Estimates, from a fitted model

For each compound: ML-estimated highest optical phonon frequency [cm-1]; ML-estimated enthalpy of formation [eV atom⁻¹]; ML-estimated Debye temperature [K]; ML-estimated bulk modulus [GPa]; ML-estimated Young's modulus [GPa]
Ba5Fe2F16, 540, -3.66, 280, 54, 62
caesium ozonide, 1200, -0.68, 150, 15.9, 17
Ta0.94Hf0.06C0.994, 640, -0.75, 590, 342, 511
Na0.092K0.008FeO2, 750, -1.45, 510, 132, 140
Tl2SN4, 1600, 0.39, 160, 28.5, 26
LiI0.17Cl0.83, 240, -1.97, 320, 29.2, 42
KNiC2, 1900, 0.15, 290, 34.7, 47
Re4Br8O9, 980, -1.05, 140, 13.8, 22
GdSi1.8Ge0.2Au2, 390, -0.55, 260, 116, 130
Cs3Mg2I9, 220, -1.43, 100, 11.0, 13
K2TaS2O9 (I4cm), 1200, -2.17, 300, 30.7, 46
YHo3C, 350, -0.31, 240, 60, 90
Sr2Fe0.48Ni0.52TeO6, 760, -2.28, 410, 144, 150
CsMnO2 (Pmmn, orthorhombic), 710, -1.93, 260, 48.4, 60
DyCr3(AlO3)4, 800, -3.10, 750, 233, 330
BiBr2.55Cl0.45 (P2_1/c, monoclinic), 230, -0.77, 120, 15.3, 20
VFeWO7, 1000, -2.09, 350, 80, 80
Be0.58Zn0.42O, 870, -2.57, 710, 177, 230
K4FeO3 (P-1), 530, -1.50, 270, 38.6, 36
Ag3TaO8, 780, -0.83, 290, 83, 90
Na2TiS6W, 490, -1.09, 240, 31.0, 38
Tb2SiO5, 990, -3.71, 430, 113, 160
HgSb2Te, 150, -0.09, 150, 38.1, 45
MgGa6, 260, -0.08, 280, 56, 74